ML-r²SCAN predicts that Ta3AlNi3Pt2 (space group P-4) has a reflectance at 633 nm of 53 %.

ML-r²SCAN gives Zr3RhIr3Ge2 (space group #189) a reflectance at 550 nm of 48 %.

ML-r²SCAN gives La4Zn3Ga (space group #166) an elastic stiffness C33 of 94 GPa.

ML-r2SCAN+rVV10 with HSE06 band edges predicts that CdTe(100) with a Pb2ZrTiO6(110) [perovskite (100)] overlayer has a conduction band offset ΔEc (positive if lower in CdTe) of 0.9 eV.

ML-r²SCAN predicts that MgMnZn11 (space group R3m) has a real part of the relative permittivity at 633 nm of -14.

ML-r2SCAN+rVV10 predicts that Tb4Sr2AsN (space group #10) has a lowest principal unscreened plasma frequency of 1.4 eV.

ML-r²SCAN gives Ir2ScZn8 (space group #71) an estimated E_gap with SO coupling of 0.0 eV.

ML-r2SCAN+rVV10 gives Hg2CdTe2S (space group #44) a bulk modulus B of 48 GPa.

ML-r2SCAN+rVV10 with HSE06 band edges predicts that Rb2Se(110) with a LiI(110) overlayer, fit 2 has a conduction band offset ΔEc (positive if lower in Rb2Se) of 1.3 eV.

ML-r²SCAN predicts that Ca2Ir2In (space group #71) has a σ_abs/V for a small spherical nanoparticle in water at λ = 700–1350 nm of 6.3 μm²/μm³.

ML-r2SCAN+rVV10 gives C7H11FP2OS (space group #5) an energy separation between the two lowest conduction bands of 0.1 eV.

ML-r²SCAN gives Ac2HfS5 (space group #69) a universal anisotropic index of 0.5.